Neural-network predictions for materials that may not exist.

With ML-r2SCAN+rVV10, we obtain for a-Te33Ga23Ge22S22 (remark: a learned potential made the glass) an energy of formation ΔE_f of -0.26 eV per atom.